Si0.03125Ge0.96875/GaAs on GaAs(001) by ML-HSE06+SOC (remark: this method failed a lab check) -> hole barrier from the first layer into the second layer 0.55 eV
triclinic C<sub>22</sub>H<sub>16</sub>Ag<sub>4</sub>Cl<sub>14</sub>O<sub>12</sub> (space group P-1) by ML-r2SCAN+rVV10 -> electron effective mass 9.2 m_0